crystal & symmetry & theory & valence-band spin splitting [meV] \\
\hline
Rb3Y2InSe6 & C2/m & ML-r2SCAN+SOC & 0.00 \\
GeI2 & R-3m & ML-r2SCAN+SOC & 0.00 \\
GaAlP2Se8 & P222 & ML-r2SCAN+SOC & 0.13 \\
monoclinic Mg$_{2}$Be$_{2}$Cd$_{3}$Te$_{2}$Se$_{5}$ & No. 15 & ML-r2SCAN+SOC & 0.00 \\
orthorhombic hafnium tungsten nitride (Hf$_{3}$WN$_{6}$) & No. 36 & ML-r2SCAN+SOC & 20.50 \\
cubic calcium monoaluminate & No. 217 & ML-r2SCAN+SOC & 0.01 \\
BaMgBe2(BO3)2F2 & P-3 & ML-r2SCAN+SOC & 0.00 \\
Si2P2Se6 & Pc & ML-r2SCAN+SOC & 22.56 \\
triclinic V$_{4}$CdCu$_{3}$O$_{12}$F$_{4}$ & No. 2 & ML-r2SCAN+SOC & 0.00 \\
orthorhombic K$_{8}$Sc$_{6}$BiRhO$_{16}$ & No. 44 & ML-r2SCAN+SOC & 1.41 \\
tetragonal magnesium lead sulfide (Mg$_{2}$PbS$_{4}$) & No. 91 & ML-r2SCAN+SOC & 0.89 \\
monoclinic zinc cadmium telluride (ZnCd$_{3}$Te$_{12}$) & No. 15 & ML-r2SCAN+SOC & 0.00 \\
Sc3Ag2BiAu2O8 & C2 & ML-r2SCAN+SOC & 5.07 \\
tetragonal Cs$_{2}$GeI$_{4}$ & No. 139 & ML-r2SCAN+SOC & 0.00 \\
triclinic Ca$_{3}$As$_{2}$S$_{6}$ & No. 2 & ML-r2SCAN+SOC & 0.00 \\
tetragonal SrCuTeF & No. 129 & ML-r2SCAN+SOC & 0.00 \\
tetragonal C$_{8}$H$_{18}$Ag$_{12}$ & No. 86 & ML-r2SCAN+SOC & 0.00 \\
hexagonal Li$_{2}$SeS & No. 187 & ML-r2SCAN+SOC & 0.02 \\
La2MgS4 & C2/m & ML-r2SCAN+SOC & 0.00 \\
orthorhombic cesium magnesium zinc phosphide (CsMgZn$_{3}$P$_{3}$) & No. 25 & ML-r2SCAN+SOC & 1.18 \\
triclinic Si$_{7}$SnGe$_{2}$S$_{6}$O$_{10}$ & No. 1 & ML-r2SCAN+SOC & 0.65 \\
cubic dicalcium stannide & No. 225 & ML-r2SCAN+SOC & 0.00 \\
hexagonal aluminum gallium telluride (AlGa$_{3}$Te$_{4}$) & No. 186 & ML-r2SCAN+SOC & 0.07 \\
trigonal sodium barium gallium fluoride (NaBaGaF$_{6}$) & No. 163 & ML-r2SCAN+SOC & 0.00 \\